Surrogate-model predictions for materials that may not exist (not calculations):

Compound & Symmetry & Theory & Result \\
\hline
orthorhombic W11MoSe36 & Pmmm & ML-r2SCAN shifted to the HSE06 gap & refractive index at 589 nm (along c) 3.66 \\
bcc Na(110) on top of CsCl-type HoHg(111), fit 4 & - & ML-r2SCAN+rVV10 & contact potential -0.69 eV \\
Rb2SnTe3O12 & R-3m & ML-r²SCAN & predicted least direct gap with spin-orbit coupling 1.96 eV \\
trigonal Hf2ZrAl & P3 & ML-r²SCAN & mean sound speed 2.79 km/s \\